ML-r2SCAN predicts that La₂Al₄Cu₃Ni₂Ir₃ [P4/mmm, #123] has an inverse volume compressibility of 128 GPa.
ML-r2SCAN predicts that Zr₂SiAl₅ [Pbam, #55] has an inverse volume compressibility of 115 GPa.
ML-r2SCAN+rVV10 gives Mg₂Te [I4₁/amd, #141] an inverse volume compressibility of 39 GPa.
ML-r2SCAN gives GdAgSn [Pnma] an inverse volume compressibility of 75 GPa.
ML-r2SCAN+rVV10 gives K₂Zn₃SnP₄ [P1, #1] an inverse volume compressibility of 41 GPa.
ML-r2SCAN+rVV10 gives Sr₅P₂OS [P4/mmm, #123] an inverse volume compressibility of 52 GPa.
ML-r2SCAN gives Y₂MgAl₂CdPd₉ [Cmcm, #63] an inverse volume compressibility of 125 GPa.
ML-r2SCAN predicts that TiInCuAu₈ [P4/nmm, #129] has an inverse volume compressibility of 145 GPa.
ML-r2SCAN gives Mg₈PdZn₃ [P2, #3] an inverse volume compressibility of 54 GPa.
ML-r2SCAN+rVV10 predicts that Ba4RhPd [P2/m] has an inverse volume compressibility of 14 GPa.
ML-r2SCAN+U+rVV10 predicts that Hf₂OF₈ [P1, #1] has an inverse volume compressibility of 35 GPa.
ML-r2SCAN predicts that Co₂NiSi [P2₁/m, #11] has an inverse volume compressibility of 212 GPa.